The following values are all machine-learning estimates of the named functional's results, rather than calculations or measurements. Some random noise has been added.

Our ML-predicted r2SCAN estimate of the relaxed adhesion energy (work per area to split the interface, minimized over which surface keeps the impurity) for Au(001) on aluminium diboride-type ScB2(10-11) with 11.5 atoms of Si per square nanometre trapped beneath the film (remark: not checked against measurements) is about 1.7 J/m².
The table lists the ML-predicted r2SCAN relaxed adhesion energy (work per area to split the interface, minimized over which surface keeps the impurity) for an overlayer of Ag(111) on TiSi-ended Mn5Si3-type Ti5Si3(10-11) with an amount of B equivalent to 2/3 ML at the buried interface (remark: not checked against measurements) as 1.49 J/m2.
With the ML-predicted r2SCAN+rVV10 functional, the relaxed interfacial work of separation for Ir(001) on ZrO2(-111) (baddeleyite structure) with 4.5e14 Al atoms per square centimetre between them (remark: this method failed a lab check: a work of adhesion's change between two substrates) works out to about 1.9 J/m².
ML-predicted r2SCAN+rVV10 predicts the work of separation for Tl(0001)/Mo2C(110) (ζ-Fe2N structure) with H at 0.82 monolayer coverage between film and substrate (remark: this method has passed no lab check, and failed one on pairs that react) to be about 1.3 J/m².
For the impurity-modified work of separation of Nb(110) in contact with baddeleyite-type HfO2(-111) across an interface containing 12.6 atoms/nm² of Ti (remark: this method failed a lab check: a work of adhesion's change between two substrates), ML-predicted r2SCAN+rVV10 yields 2.46 J/m2.
We report the ML-predicted r2SCAN+rVV10 work of separation for Co(0001) deposited over an amount of H equivalent to 1/2 ML on YOF(0001) (rhombohedral oxyfluoride structure) (remark: this method failed a lab check: a work of adhesion's change between two substrates) as 0.48 J/m².
Property: work of adhesion (energy per area to part the interface into relaxed surfaces, leaving the impurity where the energy is lower); system: the K(110)-on-anti-CdI2-type Ta2C(01-11) interface carrying 11.5 atoms/nm² of O (remark: not checked against measurements); ML-predicted r2SCAN value: 1.6 J/m2.
According to ML-predicted r2SCAN+rVV10, the relaxed separation energy per unit area for Fe2P-type Pd2Si(10-11) coated with Ir(001), with a sheet density of 1.3e15 O atoms per cm² at the boundary (remark: this method has passed no lab check, and failed one on pairs that react) equals 2.24 J/m2.
The predicted work of separation (relaxed separated slabs minus the joined interface, per unit area, with the impurity on its preferred side) for Au(001) deposited over O at a coverage of 1.15 ML on monoclinic tungsten trioxide-type WO3(001) (remark: this method failed a lab check: a work of adhesion's change between two substrates), using ML-predicted r2SCAN+rVV10, is 0.5 J/m2.
ML-predicted r2SCAN predicts the relaxed work of separation (impurity left on the energetically preferred surface) for lithium metasilicate-type Li2SiO3(100) covered first with 0.33 ML of C and then with Pt(111) (remark: not checked against measurements) to be about 0.38 J/m².
Within ML-predicted r2SCAN+rVV10, the work of adhesion (energy per area to part the interface into relaxed surfaces, leaving the impurity where the energy is lower) for Nb(110) deposited over S at a dose of 7.0e14 cm^-2 on C49-type HfSi2(111) (remark: this method has passed no lab check, and failed one on pairs that react) comes to about 1.0 J/m².
